Values estimated by a neural network for real and hypothetical materials (not first-principles results)

ML-r²SCAN predicts that F in Ni at 550 K has a free energy of segregation to grain boundaries of -1.5 eV.
ML-r2SCAN+rVV10 with HSE06 band edges predicts that a film of Ir(111) on KBr(110) (rock salt structure) has an electron barrier of 2.8 eV.
ML-DD-r2SCANH with spin-orbit coupling predicts that SrSbO2Br in Cmcm, #63 has a predicted band gap of 5.0 eV.
ML-r2SCAN+rVV10 with HSE06 band edges predicts that hexagonal CdS(10-10) on cubic ZrO2(110) has a valence offset (film less substrate) of 1.3 eV.
ML-r2SCAN+rVV10 with HSE06 band edges predicts that rhombohedral AgScO2(0001) on wolframite InNbO4(010) has a valence offset (film less substrate) of 2.8 eV.
ML-HSE06 on a learned potential's paths gives O vacancy (V_{O}) diffusion in Fe8SiO12 in P2_1/m, #11 (ion charge: -2, path: the easiest) a migration barrier of 0.8 eV.
ML-r2SCAN with HSE06 band edges predicts that ErPt3 on InAlAs2(001) (remark: this method failed a lab check; 4f levels left out) has an electron barrier of 0.6 eV.
ML-r2SCAN+rVV10 with HSE06 band edges gives cubic KZnF3(100) on cubic GaAs(100) a valence offset (film less substrate) of -3.5 eV.
ML-r2SCAN on a learned potential's paths gives interstitial Cd (Cd_{i}) diffusion in CdSn2Bi2 in I4/mmm, #139 (path: the easiest) a migration barrier of 0.1 eV.
ML-r²SCAN gives the Ta(Al) alloy at 600 K a free energy of segregation to grain boundaries of -0.6 eV.
ML-r²SCAN predicts that MgZr3Tc2 in P4/mmm, #123 has a plasma frequency of 3.5 eV.
ML-r²SCAN gives Zr10NbHgAu6C6 in R3m a shear modulus of 62 GPa.
ML-r²SCAN gives Nb14.9P7.7In4.3Ga4O69 glass (remark: a learned potential made the glass) a static dielectric constant of 13.
ML-GGA-PBEsol gives the (011) surface of LaTi2N2 in Immm a work function of 3.0 eV.
ML-r2SCAN+rVV10 with HSE06 band edges gives tetragonal PtS(101) on trigonal MgO2H2(0001) a valence offset (film less substrate) of 0.7 eV.
ML-r2SCAN+U gives SrMnSi2O6 in C2/c, #15 a predicted band gap of 3.7 eV.